Q: What does ML-r²SCAN+U give for the (101) surface plane of tetragonal Sr3Co2O6 (space group I4/mmm)?
A: The filled surface states above valence top is 0.236 eV.

Task: estimate the ML-r2SCAN result for the (110) surface plane of monoclinic Bi3MnO6 (space group P2/m).
Answer: filled surface states above valence top 0.199 eV

Task: estimate the ML-r²SCAN+U result for the (40-1) surface of GaNbO4 (space group C2/m).
Answer: filled surface states above valence top 0.468 eV

Q: What does ML-r2SCAN give for the (110) surface plane of monoclinic CdP2 (space group C2/c)?
A: The filled surface states above valence top is 0.149 eV.

Task: estimate the ML-r2SCAN result for the (11-1) surface plane of triclinic Sn3GeSe2S6 (space group P-1).
Answer: filled surface states above valence top 0.297 eV

Q: What does ML-r2SCAN give for the (10-10) surface plane of trigonal BaRu2O6 (space group P-31m)?
A: The filled surface states above valence top is 0.427 eV.

Q: What does ML-r2SCAN give for the (110) surface plane of triclinic Ca2Ta2O7 (space group P-1)?
A: The filled surface states above valence top is 0.428 eV.

Task: estimate the ML-r2SCAN result for the (001) surface plane of tetragonal Cu[Ga(OH)4]Cl (space group P4/n).
Answer: filled surface states above valence top 0.130 eV

Task: estimate the ML-r2SCAN result for the (110) surface plane of tetragonal LaTe2O5Br (space group I4/mmm).
Answer: filled surface states above valence top 0.173 eV

Q: What does ML-r2SCAN give for the (110) surface plane of cubic AlSc3O6 (space group Ia-3)?
A: The filled surface states above valence top is 0.266 eV.

Q: What does ML-r2SCAN give for the (001) surface plane of monoclinic RbKTiO3 (space group P2_1/m)?
A: The filled surface states above valence top is 0.295 eV.

Task: estimate the ML-r2SCAN result for the (001) surface plane of orthorhombic La2CeO5 (space group Pnma).
Answer: filled surface states above valence top 0.257 eV